Learned estimates of DFT results for possibly hypothetical materials

1. BaMgO$_2$ [I$\bar{4}$2d]: ML-DFT-r2SCAN shear modulus μ 34.3 GPa
2. amorphous As80Sr20 oxide: ML-DFT-r2SCAN (remark: a learned potential made the glass) estimated energy gap including band tails 3.20 eV
3. amorphous (TiO$_2$)$_{0.5}$(B$_2$O$_3$)$_{0.158}$(La$_2$O$_3$)$_{0.158}$(WO$_3$)$_{0.184}$: ML-r2SCAN+rVV10 (remark: a learned potential made the glass) energy of formation -3.09 eV per atom
4. Ba$_5$Zn$_6$Cu$_9$Se$_8$O$_{12}$ [P4/mmm]: ML-DFT-r2SCAN K$_0$ 76 GPa